Learned estimates of DFT results for known or invented materials (not simulated directly):

Within ML-r2SCAN, Gd5Nb2O12 (100) [C2/m, No. 12] (from the bulk band edges) is found to have an ionization potential of 2.43 eV.